| Crystal | Space group | System | Theory | Formation energy [eV] |
|---|---|---|---|---|
| NiKNO4 | Cc | neutral missing oxygen atom, O-rich | ML-r2SCAN+U | 1.68 |